Estimates, from a fitted model

For each compound: ML-estimated energy gap [eV]; ML-estimated thermal conductivity [W/(cm K)]; ML-estimated coefficient of linear thermal expansion [ppm/K]; ML-estimated mean atomic volume [Å³ per atom]
Ga0.15Al0.85Sb is 1.50, 0.170, 4.6, 29
Cu1.91Li0.09ZnSnS4 is 1.49, 0.0358, 9, 20
ZnInS2Br is 2.57, 0.0159, 15, 24
Tb4Zn3Sc6S18 is 2.04, 0.0159, 11, 21
Ce2GaO10PSr2 is 3.35, 0.0200, 9, 14.4
Ba4Ge3S9F2 is 2.94, 0.0090, 14, 26
HgBiS2Cl is 1.94, 0.0061, 19, 24
K6.75Li2.25Ga13O24 is 4.55, 0.0276, 14, 13.9
Cs2NiF4 is 5.14, 0.0135, 25, 19.5
Sr0.94Mn0.7776Sc0.0324W1.17O6 is 2.40, 0.0206, 9, 12.8
InBi0.1Te0.9 is 0.56, 0.0067, 19, 31
Li0.1Zn1.5Ge0.5Ga0.9N3 is 2.74, 0.137, 5.4, 11.5
GeCuTeF is 1.21, 0.061, 18, 19.3
Mo0.56W0.44S2 is 2.00, 0.76, 7.3, 17.8
SnSbScS4 is 1.27, 0.0122, 12, 24
GePtS is 1.15, 0.098, 7.7, 16.8
I8Sc5 is 0.80, 0.0109, 25, 33
Cs2Se3S4 is 2.23, 0.0072, 34, 32
TaCu3S3.84Se0.16 is 2.76, 0.0327, 11, 20
Cu2Ge0.85Sn0.15HgS4 is 1.32, 0.0137, 9, 20
Ga1.64Cu0.36Se2.2 is 1.81, 0.0338, 9, 23
GaSb0.2As0.8 is 0.96, 0.116, 6.2, 24
CsSn0.7Ge0.3Br3 is 1.90, 0.00418, 28, 38
K0.94Tl0.06BiP2S6 (P21) is 2.30, 0.0081, 18, 24